These calculated values have been blurred a little, so none is exact

monoclinic HfO$_{2}$, Cr$_{i}$ migration, charge state +3, unpaired electrons: 3 by approximate DFT (r2SCAN) => migration barrier (along [1 0 1]) 2.72 eV
4H-SiC, C–O complex (C$_{i}$–O$_{i}$) by approximate hybrid DFT (HSE06) => binding energy (positive if they attract) (C_i(0) + O_i(-2) → C_i–O_i(-2)) 2.03 eV
quartz-type GeO$_{2}$, substitutional B impurity at the Ge site by approximate hybrid DFT (HSE06) (remark: the host may rearrange around B_Ge(+1)) => transition level above valence band (+1/0) 0.5 eV
corundum (Al$_{2}$O$_{3}$), La–O complex (La$_{Al}$–O$_{i}$) by approximate hybrid DFT (HSE06) => binding energy (positive if they attract) (Fermi level at the conduction band's bottom) 0.88 eV
beta-Ga$_{2}$O$_{3}$ (C2/m), Fe–H complex (Fe$_{Ga}$–H$_{i}$) by approximate hybrid DFT (HSE06) => binding energy (positive if they attract) (Fe_Ga(+1) + H_i(+1) → Fe_Ga–H_i(+2)) -0.31 eV
MgO (Fm-3m), Sc on Mg's site next to a vacancy of O by approximate hybrid DFT (HSE06) => binding energy (positive if they attract) (between neutral defects) 0.54 eV
tetragonal SrTiO$_{3}$, vacancy–H complex (V$_{Sr}$–H$_{i}$) by approximate hybrid DFT (HSE06) (remark: sensitive to the host's soft mode; the perfect host can distort, which the reference lacks; the host may rearrange around v_Sr–H_i(+1)) => transition level above valence band (+1/-1) 0.52 eV
wurtzite ZnO, Al–Sn complex (Al$_{Zn}$–Sn$_{Zn}$) by approximate hybrid DFT (HSE06) => transition level above valence band (+3/+1) 1.78 eV
ordered Hf$_{0.5}$Zr$_{0.5}$O$_{2}$ (Pc), F–O complex (F$_{O}$–O$_{i}$), an ordered alloy by approximate hybrid DFT (HSE06) (remark: the host may rearrange around F_O–O_i(+1); F_O–O_i(-1) has rearranged away from the named sites) => transition level above valence band (+1/-1) 2.25 eV
Si-I, As–Se complex (As$_{Si}$–Se$_{Si}$) by approximate hybrid DFT (HSE06) (remark: at or just beyond a band edge in HSE06) => transition level above valence band (+2/+1) 0.43 eV
α-quartz SiO2 (P3221), Ge on Si's site next to interstitial F by approximate hybrid DFT (HSE06) (remark: Ge_Si–F_i can rearrange into a lower defect; F_i can rearrange into a lower defect) => binding energy (positive if they attract) (Ge_Si(0) + F_i(0) → Ge_Si–F_i(0)) -0.18 eV
zinc-blende InP (F-43m), Be on In's site next to Cd on In's site by approximate hybrid DFT (HSE06) (remark: the host may rearrange around Be_In–Cd_In(0)) => binding energy (positive if they attract) (between neutral defects) 0.78 eV